These calculated values have been blurred a little, so none is exact

Al2O3 in #167, Ge_{i} diffusion, corundum, neutral by approximate HSE06 → migration barrier (within the (0 0 1) plane) 1.83 eV
3C-SiC in F-43m, B on Si's site next to interstitial H by approximate HSE06 → binding energy (positive if they attract) (B_Si(-1) + H_i(+1) → B_Si–H_i(0)) 2.61 eV